GaN with a Nd0.7Zr0.3O1.65 overlayer / ML-r2SCAN with hybrid band edges (remark: a learned potential made the glass; this method failed a lab check; 4f levels left out) / CBO (Nd0.7Zr0.3O1.65 relative to GaN) 1.55 eV
GaN with a Ti0.9Al0.1O2 overlayer / ML-r2SCAN with hybrid band edges (remark: a learned potential made the glass; this method failed a lab check) / CBO (Ti0.9Al0.1O2 relative to GaN) 0.70 eV
amorphous Si0.8Ge0.2O1.71N0.19 on Ga2AsSb / ML-r2SCAN with hybrid band edges (remark: a learned potential made the glass; this method failed a lab check) / CBO (Si0.8Ge0.2O1.71N0.19 relative to Ga2AsSb) 3.26 eV
InAlAs2 with a Ga0.6Zr0.4O1.7 overlayer / ML-r2SCAN with hybrid band edges (remark: a learned potential made the glass; this method failed a lab check) / CBO (Ga0.6Zr0.4O1.7 relative to InAlAs2) 0.71 eV
GaN with a Be0.5Zr0.5O0.91N0.39 overlayer / ML-r2SCAN with hybrid band edges (remark: a learned potential made the glass; this method failed a lab check) / CBO (Be0.5Zr0.5O0.91N0.39 relative to GaN) 1.03 eV
amorphous Sc2O3 on GaN / ML-r2SCAN with hybrid band edges (remark: a learned potential made the glass; this method failed a lab check) / CBO (Sc2O3 relative to GaN) 1.66 eV
MoS2 monolayer with a HfGeO4 overlayer / ML-r2SCAN with hybrid band edges (remark: a learned potential made the glass; this method failed a lab check) / CBO (HfGeO4 relative to MoS2) 1.50 eV
4H-SiC with a Ga0.9Hf0.1O1.13N0.28 overlayer / ML-r2SCAN with hybrid band edges (remark: a learned potential made the glass; this method failed a lab check) / CBO (Ga0.9Hf0.1O1.13N0.28 relative to 4H-SiC) -0.95 eV
4H-SiC with a Ga0.6Al0.4O1.29N0.14 overlayer / ML-r2SCAN with hybrid band edges (remark: a learned potential made the glass; this method failed a lab check) / CBO (Ga0.6Al0.4O1.29N0.14 relative to 4H-SiC) -0.53 eV
amorphous Ga0.9N0.1O1.5 on GaN / ML-r2SCAN with hybrid band edges (remark: a learned potential made the glass; this method failed a lab check) / CBO (Ga0.9N0.1O1.5 relative to GaN) 0.49 eV
amorphous Nb0.5Zr0.5O1.64N0.41 on GaN / ML-r2SCAN with hybrid band edges (remark: a learned potential made the glass; this method failed a lab check) / CBO (Nb0.5Zr0.5O1.64N0.41 relative to GaN) 0.37 eV
4H-SiC with an Al0.9Zr0.1O1.55 overlayer / ML-r2SCAN with hybrid band edges (remark: a learned potential made the glass; this method failed a lab check) / CBO (Al0.9Zr0.1O1.55 relative to 4H-SiC) 1.16 eV
amorphous Y0.7Ta0.3O1.8 on GaN / ML-r2SCAN with hybrid band edges (remark: a learned potential made the glass; this method failed a lab check) / CBO (Y0.7Ta0.3O1.8 relative to GaN) 1.58 eV
4H-SiC with a Ga0.8Al0.2O1.5 overlayer / ML-r2SCAN with hybrid band edges (remark: a learned potential made the glass; this method failed a lab check) / CBO (Ga0.8Al0.2O1.5 relative to 4H-SiC) -0.76 eV
amorphous B0.7Ge0.3O1.65 on GaN / ML-r2SCAN with hybrid band edges (remark: a learned potential made the glass; this method failed a lab check) / CBO (B0.7Ge0.3O1.65 relative to GaN) 3.12 eV
4H-SiC with a Hf0.5Si0.5O1.45N0.36 overlayer / ML-r2SCAN with hybrid band edges (remark: a learned potential made the glass; this method failed a lab check) / CBO (Hf0.5Si0.5O1.45N0.36 relative to 4H-SiC) 1.35 eV
WSe2 monolayer with a Ti0.8Ta0.2O2.1 overlayer / ML-r2SCAN with hybrid band edges (remark: a learned potential made the glass; this method failed a lab check) / CBO (Ti0.8Ta0.2O2.1 relative to WSe2) -0.25 eV
4H-SiC with a Sm0.7Ba0.3O1.35 overlayer / ML-r2SCAN with hybrid band edges (remark: a learned potential made the glass; this method failed a lab check; 4f levels left out) / CBO (Sm0.7Ba0.3O1.35 relative to 4H-SiC) -0.37 eV
amorphous Be0.9Hf0.1O1.1 on InAlAs2 / ML-r2SCAN with hybrid band edges (remark: a learned potential made the glass; this method failed a lab check) / CBO (Be0.9Hf0.1O1.1 relative to InAlAs2) 2.82 eV
amorphous Si0.8Al0.2O1.9 on SiGe / ML-r2SCAN with hybrid band edges (remark: a learned potential made the glass; this method failed a lab check) / CBO (Si0.8Al0.2O1.9 relative to SiGe) 3.47 eV
MoSe2 monolayer with an Y0.9Al0.1O1.5 overlayer / ML-r2SCAN with hybrid band edges (remark: a learned potential made the glass; this method failed a lab check) / CBO (Y0.9Al0.1O1.5 relative to MoSe2) 3.03 eV
WS2 monolayer with a Sc0.7Zr0.3O1.65 overlayer / ML-r2SCAN with hybrid band edges (remark: a learned potential made the glass; this method failed a lab check) / CBO (Sc0.7Zr0.3O1.65 relative to WS2) 2.10 eV
MoTe2 monolayer with an Y0.8Si0.2O1.6 overlayer / ML-r2SCAN with hybrid band edges (remark: a learned potential made the glass; this method failed a lab check) / CBO (Y0.8Si0.2O1.6 relative to MoTe2) 2.83 eV
WS2 monolayer with a BO0.33N0.78 overlayer / ML-r2SCAN with hybrid band edges (remark: a learned potential made the glass; this method failed a lab check) / CBO (B1O0.33N0.78 relative to WS2) 2.38 eV